Within ML-DFT (r2SCAN), Sr4InNbO8 [P21/c] is found to have a me* of 1.6 mₑ.
The (0001) surface of RuOsZn6 [P-3m1] was studied in an ML model of the study of adsorption in HSE06 (starting from r2SCAN's structures), where its CH3 adsorption energy (HSE06) equals 0.8 eV.
Within ML-DFT (r2SCAN), trigonal CsPdIO6 [P312] is found to have a me* of 4 mₑ.
orthorhombic HfGaNiPd intermetallic [Cmcm] was studied in ML-DFT (r2SCAN), where its shear modulus μ equals 58 GPa.